Estimates for ideal, clean interfaces

[estimated r²SCAN+rVV10] Sm2O2Se(01-11) (P-3m1)/SrCO3(001) (Pnma) interface: W_sep = 0.56 J/m²
[estimated r²SCAN+rVV10] Ir(111) (Fm-3m)/Ni(100) (Fm-3m) interface: W_sep = 5.44 J/m²
[estimated r²SCAN+rVV10] ScS(100) (Fm-3m)/SrPd2(100) (Fd-3m) interface: W_sep = 1.53 J/m²
[estimated r²SCAN+rVV10] PdHg(101) (P4/mmm)/NiO(100) (Fm-3m) interface (remark: this method failed a lab check: work of separation): W_sep = 1.08 J/m²
[estimated r²SCAN+rVV10] IrSi(101) (Pnma)/Nd2O3(0001) (P-3m1) interface (remark: this method failed a lab check: work of separation): W_sep = 1.45 J/m²
[estimated r²SCAN+rVV10] P42/mnm MgF2(110) on P63/mmc InGaO3(10-10): W_sep = 0.62 J/m²
[estimated r²SCAN+rVV10] P-31m Ta2N(0001) on Pm-3m VIr3(111): W_sep = 6.16 J/m²
[estimated r²SCAN+rVV10] Cu3Al(100) (Pmmn)/Ni3C(10-14) (R-3c) interface: W_sep = 3.64 J/m²
[estimated r²SCAN+rVV10] HfW2(110) (Fd-3m)/Y2BiO2(001) (I4/mmm) interface: W_sep = 3.08 J/m²
[estimated r²SCAN+rVV10] CuAlO2(10-10) (P63/mmc)/ThOTe(001) (P4/nmm) interface: W_sep = 0.31 J/m²
[estimated r²SCAN+rVV10] Os(0001)–Mo2N(100) interface (remark: this method has passed no lab check, and failed one on pairs that react): W_sep = 4.39 J/m²
[estimated r²SCAN+rVV10] YGe(111) (Cmcm)/Ni3Ge(100) (Pm-3m) interface: W_sep = 3.74 J/m²
[estimated r²SCAN+rVV10] Th(111) (Fm-3m)/CoGa3(001) (P42/mnm) interface: W_sep = 3.14 J/m²
[estimated r²SCAN+rVV10] Fd-3m Ge(110) on I-42d AgGaS2(103): W_sep = 1.36 J/m²
[estimated r²SCAN+rVV10] V5Si3(110) (I4/mcm)/Li(111) (Im-3m) interface: W_sep = 2.41 J/m²
[estimated r²SCAN+rVV10] ZnTe(110) (F-43m)/RuSb2(010) (Pnnm) interface: W_sep = 0.97 J/m²
[estimated r²SCAN+rVV10] YMg(110) (Pm-3m)/GeSe(001) (Pnma) interface (remark: this method failed a lab check: work of separation): W_sep = 1.72 J/m²
[estimated r²SCAN+rVV10] C2/m Hf2Te(001) on Pnma SrTa2O6(100) (remark: this method failed a lab check: work of separation): W_sep = 0.99 J/m²
[estimated r²SCAN+rVV10] BaSb2O6(10-11) (P-31m)/HgCdTe2(100) (P-4m2) [zincblende (110)] interface: W_sep = 0.37 J/m²
[estimated r²SCAN+rVV10] Bi(01-12) (R-3m)/V3Si(100) (Pm-3n) interface: W_sep = 2.4 J/m²
[estimated r²SCAN+rVV10] Cu3Au(110) (Pm-3m)/BN(100) (F-43m) interface (remark: this method failed a lab check: work of separation): W_sep = 2.73 J/m²
[estimated r²SCAN+rVV10] TiC(100) (Fm-3m)/CaTe(100) (Fm-3m) interface (remark: this method failed a lab check: work of separation): W_sep = 0.5 J/m²
[estimated r²SCAN+rVV10] Pt(111) (Fm-3m)/MnO2(100) (P42/mnm) interface (remark: this method failed a lab check: work of separation): W_sep = 1.35 J/m²
[estimated r²SCAN+rVV10] Mo(110)–HfN(110) interface (remark: this method has passed no lab check, and failed one on pairs that react): W_sep = 4.18 J/m²
[estimated r²SCAN+rVV10] P63/mmc Hf(0001) on R-3m MgB9N(0001) (remark: this method failed a lab check: work of separation): W_sep = 3.77 J/m²
[estimated r²SCAN+rVV10] ThP(100) (Fm-3m)/AgAlS2(101) (I-42d) interface (remark: this method failed a lab check: work of separation): W_sep = 1.14 J/m²
[estimated r²SCAN+rVV10] NbIr(100) (P4/mmm)/Sr2Ru3O10(10-1) (C2/m) interface: W_sep = 5.45 J/m²
[estimated r²SCAN+rVV10] Pt(100) (Fm-3m)/ScPtSb(100) (F-43m) interface (remark: this method failed a lab check: work of separation): W_sep = 3.48 J/m²
[estimated r²SCAN+rVV10] ZrS2(0001) (P-3m1)/SrCN2(11-20) (R-3m) interface: W_sep = 0.41 J/m²
[estimated r²SCAN+rVV10] I4/mmm TiAl3(101) on C2/m NbAs2(20-1): W_sep = 2.81 J/m²
[estimated r²SCAN+rVV10] Ru(0001) (P63/mmc)/GaAsO4(0001) (P3121) interface (remark: this method failed a lab check: work of separation): W_sep = 1.85 J/m²
[estimated r²SCAN+rVV10] Ga(010)–MgF2(101) interface (remark: this method failed a lab check: a work of adhesion's change between two substrates): W_sep = 0.4 J/m²